ML estimates for known or invented materials (not first-principles results)

ML-HSE06 run on K2As2S6 (P212121) finished: optical reflectivity at photon energies below Eg = 0.126
ML-r2SCAN and r2SCAN+rVV10 run on CdCaSe2 (I-42d) finished: optical reflectivity at photon energies below Eg = 0.138
ML-HSE06 run on Li3Lu(BO3)2 (P21/c) finished: optical reflectivity at photon energies below Eg = 0.0630
ML-r²SCAN run on Ge3TeSe2 (P212121) finished: optical reflectivity at photon energies below Eg = 0.396
ML-r2SCAN and PBEsol+U run on MnGa4NiSe4S4 (I-4) finished: optical reflectivity at photon energies below Eg = 0.225
ML-r2SCAN and r2SCAN+rVV10 run on Pd3S3Br2O12 (P1) finished: optical reflectivity at photon energies below Eg = 0.108
ML-HSE06 run on KMn2(SO3)Cl3 (Cmc21) finished: optical reflectivity at photon energies below Eg = 0.0607
ML-r²SCAN run on MgB2C2 (Pnnm) finished: optical reflectivity at photon energies below Eg = 0.221
ML-HSE06 run on Mg2(CO3)F (Pnma) finished: optical reflectivity at photon energies below Eg = 0.0464
ML-r²SCAN run on Ba3CuO4 (Cmmm) finished: optical reflectivity at photon energies below Eg = 0.142
ML-HSE06 run on ordered Cs0.5Rb0.5NiCl3O (Amm2) finished: optical reflectivity at photon energies below Eg = 0.076
ML-r²SCAN run on Ra5(PO4)3H (P63/m) finished: optical reflectivity at photon energies below Eg = 0.070
ML-r²SCAN run on Rb2NaNpAgF8 (P-31m) finished: optical reflectivity at photon energies below Eg = 0.0424
ML-HSE06 run on BaMgZn2F8 (Cmmm) finished: optical reflectivity at photon energies below Eg = 0.0360
ML-r²SCAN run on La2ZnS2O2 (C2) finished: optical reflectivity at photon energies below Eg = 0.158
ML-HSE06 run on GdYIn6O12 (R3) finished: optical reflectivity at photon energies below Eg = 0.110
ML-HSE06 run on Ba3Tb4O9 (R32) finished: optical reflectivity at photon energies below Eg = 0.101
ML-r2SCAN+U and HSE06 run on Na2BaZnV2O8 (P-3) finished: optical reflectivity at photon energies below Eg = 0.088
ML-r²SCAN run on KZr2(AsO4)3 (R-3c) finished: optical reflectivity at photon energies below Eg = 0.069
ML-r2SCAN and r2SCAN+rVV10 run on Ag2HgSiTe4 (I-4) finished: optical reflectivity at photon energies below Eg = 0.291
ML-r2SCAN+U and HSE06 run on La3Mn4B3O16 (P2/c) finished: optical reflectivity at photon energies below Eg = 0.134
ML-r²SCAN run on RbMgF3 (P63/mmc) finished: optical reflectivity at photon energies below Eg = 0.0330
ML-HSE06 run on BOF (R3m) finished: optical reflectivity at photon energies below Eg = 0.0313
ML-HSE06 run on Ho3CuSiS7 (P63) finished: optical reflectivity at photon energies below Eg = 0.191
ML-HSE06 run on Y3RhO7 (P21/m) finished: optical reflectivity at photon energies below Eg = 0.165
ML-r²SCAN run on CuMgF4 (I41/a) finished: optical reflectivity at photon energies below Eg = 0.0499
ML-HSE06 run on Sr3Sn2O7 (Cmc21) finished: optical reflectivity at photon energies below Eg = 0.095
ML-HSE06 run on Rb2Al2Ti3O10 (Fdd2) finished: optical reflectivity at photon energies below Eg = 0.084
ML-HSE06 run on Ba2CuWO6 (I4/mmm) finished: optical reflectivity at photon energies below Eg = 0.131
ML-r²SCAN run on NaGeSbO5 (C2/c) finished: optical reflectivity at photon energies below Eg = 0.083
ML-r2SCAN and HSE06 run on Si3Hg4S3O16 (Cm) finished: optical reflectivity at photon energies below Eg = 0.079
ML-r2SCAN and HSE06 run on Sr3MgTiTeO9 (I4122) finished: optical reflectivity at photon energies below Eg = 0.102